Machine-learning estimates, not calculations

- Im-3 IrAs3(110) with a F-43m LiAlSi(110) overlayer: surrogate r²SCAN+rVV10 work of separation 2.08 J/m²
- I-42m Zr3GeO8(001) with a Pm-3m ZrRu(100) overlayer: surrogate r²SCAN+rVV10 (remark: this method failed a lab check: work of separation) work of separation 3.95 J/m²
- LiCl(001) covered by Tl(0001): surrogate r²SCAN+rVV10 (remark: this method failed a lab check: a work of adhesion's change between two substrates) work of separation 0.31 J/m²
- Pm-3m TiIr3(111) on Pm-3m SrHg(111): surrogate r²SCAN+rVV10 work of separation 2.55 J/m²
- BaSO4(100) covered by Ce(111): surrogate r²SCAN+rVV10 (remark: this method failed a lab check: a work of adhesion's change between two substrates) work of separation 0.99 J/m²
- MgWO4(−111) covered by Na(110): surrogate r²SCAN+rVV10 (remark: this method failed a lab check: a work of adhesion's change between two substrates) work of separation 0.8 J/m²
- I-42d CuInS2(101) with a P6/mmm TiB2(0001) overlayer: surrogate r²SCAN+rVV10 (remark: this method failed a lab check: work of separation) work of separation 3.73 J/m²
- I4/mmm Ba2SnO4(001) with a Fm-3m NbN(100) overlayer: surrogate r²SCAN+rVV10 (remark: this method failed a lab check: work of separation) work of separation 0.73 J/m²